Predictions of a model fitted to DFT for known or invented materials.

Task: estimate the ML model of the study of adsorption in HSE06+D4 (starting from r2SCAN+rVV10's structures) result for the (102) surface of Li3SbS4 (lithium thioantimonate) (I-42m, no. 121).
Answer: oxygen adsorption energy E_ads at the HSE06-D4 level 1.9 eV

Q: What does an ML model of the study of adsorption in HSE06 (starting from r2SCAN's structures) give for the (11-20) Zn8Mg3Y surface (R3m, no. 160)?
A: The ΔE_Cl* (HSE06) is -2.0 eV.

Q: What does ML-RPBE give for the (211) InSi23 surface (Pm-3n, no. 223)?
A: The N adsorption energy (RPBE) is -0.5 eV.

Task: estimate the ML model of the study of adsorption in HSE06+D4 (starting from r2SCAN's structures) result for the (001) TiCe2O6 surface (Immm, no. 71).
Answer: CO adsorption energy (HSE06+D4) -0.3 eV

Task: estimate the ML model of the study of adsorption in HSE06 (starting from r2SCAN's structures) result for the (110) HgCuAgSiO4 surface (P2_1/c, no. 14).
Answer: CO adsorption energy (HSE06) -0.6 eV

Task: estimate the ML-RPBE result for the (10-1) Mo9Hf3N16 surface (P2/m, no. 10).
Answer: H adsorption energy (RPBE) -0.8 eV

Q: What does an ML model of the study of adsorption in HSE06+D4 (starting from r2SCAN's structures) give for the (010) GaAu2Ag3 surface (Pmm2, no. 25)?
A: The hydrogen adsorption energy E_ads at the HSE06-D4 level is 0.1 eV.

Q: What does ML-RPBE give for the (100) surface of LaHfNi10 (Pmmm)?
A: The C adsorption energy (RPBE) is 1.6 eV.

Task: estimate the ML model of the study of adsorption in HSE06+D4 (starting from r2SCAN's structures) result for the (110) zinc-blende tin telluride surface.
Answer: hydrogen adsorption energy E_ads at the HSE06-D4 level 0.9 eV

Task: estimate the ML model of the study of adsorption in HSE06+D4 (starting from r2SCAN's structures) result for the (110) surface of PbZrO3 (lead zirconate) (I4/m, no. 87).
Answer: OH adsorption energy (HSE06+D4) 1.9 eV

Task: estimate the ML-DFT-r2SCAN result for the (100) MnNi3N surface (Pm-3m, no. 221).
Answer: meta-GGA (r2SCAN) adsorption energy for *H -0.6 eV

Task: estimate the ML-BEEF-vdW, on RPBE's structures result for the (0001) Zn7Zr2 surface (R-3m, no. 166).
Answer: E_ads(N) from BEEF-vdW -0.9 eV

Task: estimate the ML-DFT-r2SCAN result for the (111) Pt3SrSi surface (P4mm, no. 99).
Answer: *CO adsorption energy ΔE from r2SCAN -1.9 eV

Task: estimate the ML model of the study of adsorption in HSE06+D4 (starting from r2SCAN's structures) result for the (110) surface of NiSi2 (nickel disilicide) (Pmmn, no. 59).
Answer: oxygen adsorption energy E_ads at the HSE06-D4 level -0.7 eV

Task: estimate the ML-RPBE result for the (131) NiYSi2 surface (Cmcm, no. 63).
Answer: H adsorption energy (RPBE) -0.2 eV

Task: estimate the ML model of the study of adsorption in HSE06 (starting from r2SCAN+rVV10's structures) result for the (10-10) surface of Ho3LiSnS7 (P63).
Answer: ΔE_S* (HSE06) 0.2 eV

Task: estimate the ML model of the study of adsorption in HSE06+D4 (starting from r2SCAN's structures) result for the (110) surface of ZrCu9Si2 (I41/amd).
Answer: H2O adsorption energy (HSE06+D4) -0.9 eV

Task: estimate the ML-DFT-r2SCAN result for the (201) Au2Pd5Ga5AlCa surface (Cm, no. 8).
Answer: *CH3 adsorption energy ΔE from r2SCAN 0.4 eV

Q: What does ML-DFT-r2SCAN give for the (011) Zn2Mg9Sr3 surface (Immm, no. 71)?
A: The meta-GGA (r2SCAN) adsorption energy for *H is -0.5 eV.

Q: What does an ML model of the study of adsorption in HSE06+D4 (starting from r2SCAN's structures) give for the (102) NiSiP2 surface (I-42d, no. 122)?
A: The hydrogen adsorption energy E_ads at the HSE06-D4 level is -0.7 eV.

Task: estimate the ML-RPBE result for the (114) surface of Ni5Pd2Si (I4/mmm).
Answer: H adsorption energy (RPBE) -0.5 eV

Task: estimate the ML model of the study of adsorption in HSE06 (starting from r2SCAN's structures) result for the (10-10) surface of Ta2NbAlVFe (P-31m).
Answer: H2O adsorption energy (HSE06) -0.9 eV

Q: What does ML-DFT-r2SCAN give for the (01-12) Cr2Ac3 surface (R-3c, no. 167)?
A: The meta-GGA (r2SCAN) adsorption energy for *S is -3.5 eV.

Task: estimate the ML model of the study of adsorption in HSE06 (starting from r2SCAN+rVV10's structures) result for the (11-1) Zr4Ge3Si surface (Pm, no. 6).
Answer: CO adsorption energy (HSE06) -1.3 eV